Calculated results with some random noise added

1. baddeleyite-type HfO2, Nb at a Hf site paired with Zr on the Hf site: approximate HSE06 0/-1 ionization level above the VBM 4.65 eV